Surrogate-model predictions

Crystal, Method, Remark, Result
film of Pt2Ge3(001) on HfTe2(0001), ML-r2SCAN+rVV10, -, work of interfacial separation 0.54 J/m²
P63/mmc Tb(10-10) on Pm-3m TbZn(110), ML-r2SCAN+rVV10, -, work of interfacial separation 1.84 J/m²
R-3m Bi3Se4(0001) on Pnma NiSi(111), ML-r2SCAN+rVV10, -, work of interfacial separation 1.45 J/m²
film of NbTe2(10-1) on Co2Si(001), ML-r2SCAN+rVV10, -, work of interfacial separation 1.6 J/m²
film of cubic CdSe(100) on Sr3As4(110), ML-r2SCAN+rVV10, -, work of interfacial separation 0.82 J/m²
film of ZrC(100) on TaB(111), ML-r2SCAN+rVV10, -, work of interfacial separation 3.05 J/m²
film of RuAl(100) on Sr2Sn(001), ML-r2SCAN+rVV10, this method failed a lab check: work of separation, work of interfacial separation 2.54 J/m²
film of AuZn(110) on FeAl6(100), ML-r2SCAN+rVV10, -, work of interfacial separation 2.25 J/m²
Y(0001) deposited on Sr-ended SrZrO3(010) (orthorhombic perovskite type), ML-r2SCAN+rVV10, this method failed a lab check: a work of adhesion's change between two substrates, work of separation (WoS) 1.48 J/m²
TiAl(101) deposited on GeO2(0001) (quartz structure), ML-r2SCAN+rVV10, this method failed a lab check: a work of adhesion's change between two substrates, work of separation (WoS) 1.34 J/m²
film of Ag3Sn(100) on tetragonal YSi2(001), ML-r2SCAN+rVV10, -, work of interfacial separation 1.59 J/m²
film of ZrS(001) on BiOF(001), ML-r2SCAN+rVV10, this method failed a lab check: work of separation, work of interfacial separation 1.1 J/m²
film of MgB9N(0001) on BiOI(001), ML-r2SCAN+rVV10, -, work of interfacial separation 0.36 J/m²
film of Cr2AlC(0001) on Ni(111), ML-r2SCAN+rVV10, -, work of interfacial separation 5.43 J/m²
film of AgYTe2(101) on GaGeTe(0001), ML-r2SCAN+rVV10, -, work of interfacial separation 0.23 J/m²
Cd(0001) deposited on LiTaO3(10−10) (lithium niobate type), ML-r2SCAN+rVV10, this method failed a lab check: a work of adhesion's change between two substrates, work of separation (WoS) 0.45 J/m²
Ag(111) deposited on Sr-ended SrZrO3(010) (orthorhombic perovskite type), ML-r2SCAN+rVV10, this method failed a lab check: a work of adhesion's change between two substrates, work of separation (WoS) 0.75 J/m²
film of Nb5Ge3(110) on RuAl(100), ML-r2SCAN+rVV10, -, work of interfacial separation 5.66 J/m²
Pm-3n V3Ge(110) on Cmcm YGe3(010), ML-r2SCAN+rVV10, -, work of interfacial separation 4.66 J/m²
I41md TaP(001) on I4/mcm Zr2Si(101), ML-r2SCAN+rVV10, -, work of interfacial separation 4.42 J/m²
film of Y3Ge4(001) on YB4(100), ML-r2SCAN+rVV10, -, work of interfacial separation 1.96 J/m²
film of ThP(100) on hexagonal Si3N4(10-10), ML-r2SCAN+rVV10, this method failed a lab check: work of separation, work of interfacial separation 2.05 J/m²
Pm-3m TbHg(111) on P63/mmc Ti(10-11), ML-r2SCAN+rVV10, -, work of interfacial separation 2.99 J/m²
P63/mmc Pm(0001) on Fm-3m MgO(100), ML-r2SCAN+rVV10, this method failed a lab check: work of separation, work of interfacial separation 0.8 J/m²